These calculated values have been blurred a little, so none is exact

Crystal	Symmetry	System	Theory	Remark	Result
BeO	P63mc	Zr_int carrying total charge +4, wurtzite	approximate HSE06	In r2SCAN a form with the displaced host atom further from the guest, or the host further rearranged, lies up to 0.1 eV below the lowest compact form	rate-limiting migration barrier (in all three dimensions) 2.43 eV
BN	F-43m	O migration by the vacancy mechanism, zinc-blende, on N's site, paired with a vacancy of N, charge +2	approximate r2SCAN	The guest and the vacancy have formal charges of one sign, so they may repel, and be kept together only by the definition	migration enthalpy (in all three dimensions) 7.62 eV
HfZrO4	Pc	vacancy left by a missing O atom with W at a site normally held by Hf as its nearest neighbour, an ordered alloy	approximate HSE06	-	location of ε(+1/0) above the valence band edge 3.94 eV
α-quartz SiO2	-	Hf on the Si site paired with an extra, interstitial Li atom	approximate HSE06	the host may rearrange around Hf_Si–Li_i(-1)	E(+1/-1) − E_VBM 6.87 eV
wurtzite AlN	-	C_N-V_Al complex	approximate HSE06	C_N–v_Al(+5) can rearrange into a lower defect; C_N–v_Al(+5) may not be converged; C_N–v_Al can rearrange into a lower defect; C_N(+4) may not be converged; v_Al can rearrange into a lower defect	binding energy (positive if they attract) (C_N(+4) + v_Al(+1) → C_N–v_Al(+5)) 7.07 eV
α-Al2O3	-	Ca substituting for Al next to Y substituting for Al	approximate HSE06	-	fixed-charge binding energy (q = +2) 0.1 eV
HfO2	P21/c	migration of interstitial beryllium, monoclinic, charge +2	approximate HSE06	-	hopping barrier for long-range diffusion (along [0 0 1]) 0.83 eV
Ge-I	-	B substituting for Ge next to a F atom at an interstitial site	approximate HSE06	-	0/-2 level, VBM-referenced 0.71 eV
sphalerite-type CdTe	-	nearest-neighbour pair of a vacancy on the Cd sublattice and one In atom in place of a host Cd atom	approximate HSE06	-	position of the +1/-1 level above the VBM 0.29 eV
monoclinic ZrO2	-	F on the O sublattice adjacent to F on the O sublattice	approximate HSE06	-	transition level above valence band (+2/+1) 5.04 eV
wurtzite GaN	P63mc	nearest-neighbor pair of a hydrogen atom at an interstitial site and a vacant nitrogen site	approximate HSE06	-	binding energy for v_N(+1) + H_i(-1) → v_N–H_i(0) 1.53 eV
zinc-blende GaAs	-	vacancy-mediated N_As (V_As partner), q = -1	approximate r2SCAN	The lowest form's or the saddle's largest moves, in the smaller cell and then in HSE06, add up to over 0.8 Å, so HSE06's value is less sure	kinetic barrier to long-range diffusion (in all three dimensions) 1.7 eV
GaSb	F-43m	migration of interstitial palladium, zinc-blende, charge 0	approximate HSE06	-	kinetic barrier to long-range diffusion (in all three dimensions) 0.49 eV
β-Ga2O3	-	F_O-O_i complex	approximate HSE06	the host may rearrange around F_O–O_i(+1)	energy released by the reaction F_O(+1) + O_i(0) → F_O–O_i(+1) -0.1 eV
rhombohedral LaAlO3	-	Hf on Al's site next to Mg on Al's site	approximate HSE06	-	stabilization energy of the pair in Hf_Al(+1) + Mg_Al(+1) → Hf_Al–Mg_Al(+2) -0.13 eV
β-Si3N4	-	C-on-Si substitution next to Al at a site normally held by Si	approximate HSE06	-	transition level above valence band (0/-1) 1.29 eV
zinc-blende ZnS	F-43m	Cl_S-V_S complex	approximate HSE06	-	binding energy when E_F lies at mid-gap 0.24 eV
cubic Y2O3	Ia-3	Zr on Y's site next to Zr on Y's site	approximate HSE06	-	transition level above valence band (+2/0) 4.71 eV
anatase TiO2	-	Al atom occupying a Ti site	approximate HSE06	the host may rearrange around Al_Ti(+1)	ε(+1/0) referenced to the valence band edge 0.71 eV
diamond	-	As_C-Be_C pair	approximate HSE06	-	binding energy at E_F = mid-gap 2.33 eV
4H-SiC	-	complex of substitutional nitrogen on the carbon sublattice and nitrogen substituting for carbon	approximate HSE06	-	binding energy (positive if they attract) (N_C(+1) + N_C(+1) → N_C–N_C(+2)) -0.43 eV
rock-salt MgO	-	vacant O site and a vacancy left by a missing Mg atom side by side	approximate HSE06	-	ε(0/-1) measured down from the conduction band edge 2.81 eV
cubic In2O3	-	complex of Al substituting for In and Mg on the In site	approximate HSE06	-	thermodynamic 0/-1 level above the valence band 1 eV
SiGe	-	interstitial Fe atoms in charge state +1, ordered zinc-blende, unpaired electrons: 3	approximate r2SCAN	The search reached its limit of time before it had tried every likely hop, so a lower path is likelier than usual	migration barrier (in all three dimensions) 1.07 eV
SnO	-	Au atom at an interstitial site [+1], tetragonal	approximate r2SCAN	-	diffusion barrier (within the (0 0 1) plane) 0.06 eV
zinc-blende GaP	F-43m	complex of Mg on the Ga site and Zn substituting for Ga	approximate HSE06	-	charge-neutral pair binding energy 0.06 eV
MoS2	-	0 state of mobile interstitial Ni, bulk 2H	approximate r2SCAN	-	hopping barrier for long-range diffusion (within the (0 0 1) plane) 1.6 eV
hafnon, HfSiO4	-	substitutional F on the O site in the first coordination shell of a vacant Si site	approximate HSE06	the host may rearrange around F_O–v_Si(0); F_O–v_Si can rearrange into a lower defect	transition level for 0/-3 relative to the VBM 2.81 eV
SrTiO3	I4/mcm	Zr_i, q = +4, tetragonal	approximate HSE06	-	migration barrier (in all three dimensions) 2.66 eV
silicon	-	mobile interstitial N in charge state +1	approximate HSE06	The lowest form's or the saddle's largest moves, in the smaller cell and then in HSE06, add up to over 0.8 Å, so HSE06's value is less sure	migration barrier (along [0 1 1]) 1.68 eV
cubic BAs	F-43m	C_As substitutional defect with the As-on-B substitution as its nearest neighbour	approximate HSE06	As_B–C_As(+1) can rearrange into a lower defect; As_B–C_As(0) can rearrange into a lower defect; As_B–C_As can rearrange into a lower defect	+1/0 ionization level above the VBM 0.55 eV
wurtzite ZnO	-	S_O-Sn_Zn complex	approximate HSE06	-	binding energy (positive if they attract) (S_O(0) + Sn_Zn(+2) → S_O–Sn_Zn(+2)) 0.46 eV